# ML estimates for known or invented materials

[ML-r2SCAN meta-GGA] amorphous Zr84Si16 oxide (remark: a learned potential made the glass): static dielectric constant = 19.9
[ML-r2SCAN meta-GGA] non-crystalline (La2O3)0.754(TeO2)0.246 (remark: a learned potential made the glass): static dielectric constant = 24.0
[ML-r2SCAN meta-GGA] non-crystalline Sb70Ta20O10 (mass density 2.220 g cm⁻³) (remark: a learned potential made the glass): static dielectric constant = 24.7
[ML-r2SCAN meta-GGA] a-Ti–Nb–O (19.4 at.% Ti, 11.9 at.% Nb and 68.7 at.% O) (remark: a learned potential made the glass): static dielectric constant = 29.1
[ML-r2SCAN meta-GGA] amorphous Hf63Ti30B7 oxide (remark: a learned potential made the glass): static dielectric constant = 20.5
[ML-r2SCAN meta-GGA] amorphous Fe22Sb17Te61 (remark: a learned potential made the glass): static dielectric constant = 31.5
[ML-r2SCAN meta-GGA] amorphous Hf61Y23P16 oxide (remark: a learned potential made the glass): static dielectric constant = 15.7
[ML-r2SCAN meta-GGA] non-crystalline (PbO)0.35(ZrO2)0.31(HfO2)0.25(SiO2)0.09 (remark: a learned potential made the glass): static dielectric constant = 20.0
[ML-r2SCAN meta-GGA] non-crystalline Ge15Te44Se41 (at.%) (remark: a learned potential made the glass): static dielectric constant = 17.5
[ML-r2SCAN meta-GGA] amorphous Y59Sr41 oxide (remark: a learned potential made the glass): static dielectric constant = 15.8
[ML-r2SCAN meta-GGA] amorphous Pb50Se50 oxide (remark: a learned potential made the glass): static dielectric constant = 15.5
[ML-r2SCAN meta-GGA] non-crystalline (SnO2)0.719(La2O3)0.124(ZnO)0.157 (remark: a learned potential made the glass): static dielectric constant = 16.5